Surrogate-model predictions

[estimated r²SCAN+rVV10] I-42d AgGaTe2(110)/C2/m As2Te3(201): interfacial work of separation = 0.23 J/m2